| Compound | Theory | Valence-band edge of PbSb2O6 above that of Cu2ZnGeSe4 [eV] |
|---|---|---|
| rosiaite-type lead metaantimonate (10-12)/tetragonal copper zinc germanium selenide (001) heterointerface | ML-r2SCAN+rVV10 with HSE06 band edges | -2.24 |